Surrogate-model predictions

When substitutional Cl on the C site in the first coordination shell of Al occupying one C site in 4H-SiC (P63mc) is calculated with ML-estimated HSE06, the neutral-state association energy is 2.04 eV.
We ran surrogate HSE06 on La on Al's site next to interstitial Cr in θ-Al2O3 (C2/m) and found that its complex binding energy with E_F at the conduction band's bottom is 0.61 eV.
We ran ML-HSE06 on one H atom in an interstitial position directly beside the Li interstitial in monoclinic HfO2 and found that its binding energy associated with H_i(+1) + Li_i(+1) → H_i–Li_i(+2) is -0.09 eV.